# Properties predicted by machine learning for real and hypothetical materials (not simulated directly)

At the ML-r²SCAN level, the (121) facet of orthorhombic Hg2SiO4 [Imma] shows an ionization potential of 6.63 eV.
At the ML-r²SCAN with HSE06 band edges level, Pt2Sn3/Ga2AsP (110) (remark: this method failed a lab check) shows an electron barrier of 1.21 eV.
At the ML-r²SCAN with HSE06's shift level, amorphous Nb55Cr45 oxide (remark: a learned potential made the glass; this method failed a lab check) shows an estimated Tauc gap of 3.82 eV.
According to ML-HSEsol, Zn8Sn8Sc15Se [C2] has an estimated band gap of 0.00 eV.
According to ML-HSEsol, Ca2Be3In10Se20 [R3] has an estimated band gap of 1.57 eV.
At the ML-r²SCAN level, cubic CaLaIr4 [F-43m] shows a bulk modulus of 186 GPa.
At the ML-r²SCAN level, NiSi9 [Cmcm] (remark: without LO-TO splitting) shows a highest zone-center phonon of 497 cm-1.
According to ML-r²SCAN, SrLaNbVO6 [P21] has a formation energy of -3.21 eV/atom.
According to ML-HSE06, a sodium-on-titanium substitution in tetragonal Ta3TiSbO11 [I-42m] (remark: further charges may be stable) has a transition level above valence band (0/-1) of 0.55 eV.
At the ML-r²SCAN+rVV10 with HSE06 band edges level, Ge (110) [Fd-3m] on a BaMoO4 (112) [I4_1/a] substrate shows a valence offset (film less substrate) of 4.58 eV.
According to ML-r²SCAN+rVV10, monolayer PtTe2 on Sn(100) has a unrelaxed work of separation of 0.53 J/m².
At the ML-r²SCAN+U+rVV10 level, trigonal Mg2NiI6 [P-31m] shows an electron effective mass of 8.9 m_e.
At the ML-r²SCAN level, the (201) facet of orthorhombic Ca11Sn10 [Pbam] shows a surface energy of 0.70 J/m2.
According to ML-r²SCAN+rVV10, the (0001) facet of trigonal ZrScPCl2 [P-3m1] has a work function of 4.17 eV.
At the ML-r²SCAN level, monoclinic MgSi3B12C [P2] (for T = 300 K) shows an isotopically pure lattice thermal conductivity of 21.7 W/(m K).
According to ML-r²SCAN, dilute-limit Sc incorporation in hexagonal Re (rhenium) [P6_3/mmc] has a heat of solution from its element of 0.61 eV.
According to ML-r²SCAN, monoclinic Sc8Ti7N14 [C2/m] (remark: without LO-TO splitting) has a highest zone-center phonon of 642 cm-1.
According to ML-r²SCAN, (SiO2)0.505(MgO)0.442(Al2O3)0.053 glass (remark: a learned potential made the glass) has a formation energy of -2.95 eV/atom.
At the ML-r²SCAN with HSE06 band edges level, ZrPd3 on Si(001) (remark: this method failed a lab check) shows an electron barrier of 0.52 eV.
At the ML-r²SCAN level, the (10-1) facet of triclinic Ca2Sm2Ga2Cl2O15 [P-1] (remark: 4f levels left out) shows an ionization potential of 6.42 eV.
At the ML-r²SCAN level, the (101) surface of Ba5Sc3Cr2B5S20 [C2] shows a surface energy of 0.52 J/m2.
At the ML-r²SCAN, quasi-harmonic to first order level, tetragonal ScZrRh6 [P4/mmm] shows a mean linear thermal expansion at 300 K by r2SCAN of 9.0 10⁻⁶/K.
According to ML-r²SCAN, rhombohedral Hf12Ti3Ga2N8 [R-3m] has a resistivity at 300 K of 58 μΩ cm.
At the ML-HSE06 + SOC level, an AlSb0.5625As0.4375/Ga0.4375In0.5625As heterostructure, strained to GaAs (001) (remark: this method failed a lab check) shows a hole barrier from the first layer into the second of 0.10 eV.
According to ML-HSE06, the (1-12) facet of triclinic C20H18N2O8 [P-1] (from the bulk band edges) has an ionization potential of 6.32 eV.
At the ML-r²SCAN level, MnGa2Cu2Rh3 [C2] shows a shear modulus of 67 GPa.
According to ML-r²SCAN, orthorhombic NaHCl2 [Pnnm] (remark: without LO-TO splitting) has a highest zone-center phonon of 1387 cm-1.
At the ML-HSE06 level, YSiHBrF3 [Pm] shows an estimated band gap of 3.59 eV.
At the ML-r²SCAN+rVV10 level, (SiO2)0.63(B2O3)0.212(WO3)0.158 glass (remark: a learned potential made the glass) shows a density of 2.77 g/cm³.
At the ML-r²SCAN level, the (110) surface of Ti10In3Sb3 [Pmn21] shows a surface energy of 1.43 J/m2.
According to ML-r²SCAN, monoclinic Hf4Al2N3 [Cm] has a bulk modulus of 183 GPa.
At the ML-r²SCAN+rVV10 with HSE06 band edges level, a calcium-on-zinc antisite in rhombohedral CaZnTeSe [R3m] (at the defect's most favorable μ limit) (remark: further charges may be stable) shows a formation energy with Fermi level in mid gap of 0.71 eV.